Predictions of a model fitted to DFT for materials that may not exist (not calculations):

When holmium monotelluride (100) covered by barium metasilicate (001) is calculated with ML-r2SCAN+rVV10 (remark: this method failed a lab check), the work of separation is 0.67 J/m².